Q: What does ML-r2SCAN meta-GGA give for the (11-20) surface of silver aluminum disulfide (R-3c) (from the bulk band edges)?
A: The ionization energy is 6.3 eV.

Task: estimate the ML-HSE06 hybrid DFT result for the (110) surface of Ba<sub>3</sub>YP<sub>3</sub> (P2<sub>1</sub>3) (from the bulk band edges).
Answer: ionization energy 3.3 eV

Task: estimate the ML-r2SCAN+U result for the (10-1) surface of Rb<sub>3</sub>In(OH)<sub>6</sub> (P2<sub>1</sub>) (from the bulk band edges).
Answer: ionization energy 4.8 eV

Q: What does ML-r2SCAN+rVV10 give for the (11-1) surface of Ca<sub>2</sub>GeSb<sub>2</sub> (P2<sub>1</sub>/c) (from the bulk band edges)?
A: The ionization energy is 3.9 eV.

Q: What does ML-HSE06 hybrid DFT give for the (11-1) surface of Hf<sub>2</sub>SiN<sub>4</sub> (P2<sub>1</sub>/c) (from the bulk band edges)?
A: The ionization energy is 5.9 eV.

Q: What does ML-r2SCAN meta-GGA give for the (0001) surface of Pr2O2Se (P-3m1) (from the bulk band edges) (remark: 4f levels left out)?
A: The ionization energy is 4.7 eV.

Task: estimate the ML-HSE06 hybrid DFT result for the (021) surface of TlBi<sub>7</sub>Ga<sub>16</sub>O<sub>36</sub> (Pm) (from the bulk band edges).
Answer: ionization energy 7.5 eV

Task: estimate the ML-HSE06 hybrid DFT result for the (010) surface of MgNbO<sub>3</sub>Cl (P-1) (from the bulk band edges).
Answer: ionization energy 8.8 eV

Task: estimate the ML-HSE06 hybrid DFT result for the (100) surface of Zn<sub>4</sub>B<sub>6</sub>O<sub>12</sub>Se (I-43m) (from the bulk band edges).
Answer: ionization energy 8.7 eV

Q: What does ML-r2SCAN+rVV10 give for the (110) surface of Rb<sub>2</sub>Th<sub>2</sub>S<sub>5</sub> (Cmce) (from the bulk band edges)?
A: The ionization energy is 4.6 eV.

Task: estimate the ML-HSE06 hybrid DFT result for the (010) surface of Si<sub>15</sub>As<sub>11</sub> (Cc) (from the bulk band edges).
Answer: ionization energy 5.3 eV

Task: estimate the ML-r2SCAN+U result for the (001) surface of nickel(II) niobate (P4<sub>2</sub>/mnm) (from the bulk band edges).
Answer: ionization energy 6.4 eV